# Learned estimates of DFT results (not calculations)

ScAsS<sub>3</sub>(010) surface (space group Pnma) by ML-r2SCAN+rVV10 => ionization energy 5.9 eV